ML estimates for known or invented materials.

Calculations on one copper and one titanium atom with their lattice sites swapped in CuTi$_{2}$O$_{5}$ (No. 2) (charge: 0) with ML-r2SCAN meta-GGA yield an energy to exchange two nearby atoms of 1.07 eV.